A fitted model's guesses for possibly hypothetical materials (not first-principles results):

| Crystal | Method | Remark | Result |
|---|---|---|---|
| In0.3125Ga0.6875As/In0.25Al0.75As on In0.125Al0.875As(001) | ML-HSE06+SOC | this method failed a lab check | VBO (In0.3125Ga0.6875As relative to In0.25Al0.75As) 0.44 eV |
| Cd0.3125Mg0.6875S/In0.6875Al0.3125As0.375P0.625 heterojunction grown on GaAs(001) | ML-HSE06+SOC | this method failed a lab check | VBO (Cd0.3125Mg0.6875S relative to In0.6875Al0.3125As0.375P0.625) -1.82 eV |
| AlAs0.4375Sb0.5625/In0.25Al0.4375Ga0.3125Sb heterojunction grown on InSb(110) | ML-HSE06+SOC | this method failed a lab check | VBO (AlAs0.4375Sb0.5625 relative to In0.25Al0.4375Ga0.3125Sb) -0.22 eV |
| Cd0.875Mg0.125Te/MgSe0.125Te0.875 heterojunction grown on CdTe(110) | ML-HSE06+SOC | this method failed a lab check | VBO (Cd0.875Mg0.125Te relative to MgSe0.125Te0.875) 0.59 eV |